Machine-learning estimates for materials that may not exist:

| compound | symmetry | theory | result |
|---|---|---|---|
| Im-3m Fe(100) on Cmcm ScGe(010) | - | ML-r2SCAN+rVV10 | contact potential 0.93 eV |
| B2 SmRh(100)/CrB-type TaB(010) interface | - | ML-r2SCAN+rVV10 | smallest cross-interface atomic separation 2.34 Å |
| orthorhombic Ca$_{10}$La$_{5}$Mg$_{3}$Pd$_{12}$ | Imma | ML-r²SCAN | 550 nm reflectance 52.6 % |
| rhombohedral Ti$_{8}$Zn$_{3}$In$_{3}$Ga$_{4}$ | R$\bar{3}$ | ML-r²SCAN | energy of cohesion 3.64 eV atom⁻¹ |